These calculated values have been blurred a little, so none is exact

- β-silicon nitride [P6_3/m], Au diffusing interstitially, singly negative: approximate r2SCAN migration barrier along [0 0 1] 0.26 eV
- corundum aluminum oxide [R-3c], vanadium diffusing interstitially, doubly positive, unpaired electrons: 3: approximate r2SCAN migration barrier along [0 0 1] 3.55 eV
- fluorite-type calcium fluoride [Fm-3m], V_Ca-mediated Na_Ca diffusion, triply negative: approximate r2SCAN (remark: The guest and the vacancy have formal charges of one sign, so they may repel, and be kept together only by the definition) E_mig for 3D diffusion 1.82 eV
- bixbyite yttria [Ia-3], V_Y-mediated Ti_Y diffusion, doubly negative: approximate r2SCAN E_mig for 3D diffusion 2.66 eV
- ordered crystalline IGZO [P2/m], Na diffusing interstitially, singly positive: approximate r2SCAN migration barrier along [0 1 0] 0.9 eV
- BAs [F-43m], Sc migration by the vacancy mechanism, zinc-blende, on B's site, paired with a vacancy of B, charge -3: approximate r2SCAN E_mig for 3D diffusion 4.04 eV
- monoclinic hafnia [P2_1/c], Na diffusing interstitially, singly positive: approximate HSE06 ΔEm for migration in the (-1 0 2) plane 2.35 eV
- β-gallium(III) oxide [C2/m], V_O-mediated S_O diffusion, net charge 0: approximate r2SCAN migration barrier along [0 1 0] 2.9 eV
- α-quartz germania [P3_121], Hf diffusing interstitially, net charge +4: approximate HSE06 migration barrier along [0 0 1] 0.86 eV
- SiC [F-43m], Zn migration by the interstitial mechanism, 3C, charge +2: approximate HSE06 E_mig for 3D diffusion 1.41 eV
- bulk 2H-tungsten disulphide [P6_3/mmc], Na diffusing interstitially, singly positive: approximate HSE06 (remark: r2SCAN's barrier changed by -0.16 eV from the smaller supercell to the larger, so it may not be converged in the cell's size) ΔEm for migration in the (0 0 1) plane 1.31 eV
- garnet Y3Al5O12 [Ia-3d], C diffusing interstitially, net charge +4: approximate r2SCAN E_mig for 3D diffusion 2.23 eV
- zincblende zinc telluride [F-43m], Sb diffusing interstitially, singly positive: approximate r2SCAN E_mig for 3D diffusion 0.75 eV
- zincblende zinc sulphide [F-43m], V_Zn-mediated Sn_Zn diffusion, net charge 0: approximate r2SCAN E_mig for 3D diffusion 1.09 eV
- zircon-type ZrSiO4 [I4_1/amd], K diffusing interstitially, singly positive: approximate r2SCAN migration barrier along [0 0 1] 0.06 eV
- zincblende aluminum arsenide [F-43m], B diffusing interstitially, singly negative: approximate HSE06 E_mig for 3D diffusion 0.67 eV